# A fitted model's guesses for known or invented materials

## Ta4FeGe3Ru8 in Cmmm
ML-r2SCAN meta-GGA results
ω_p: 2.42 eV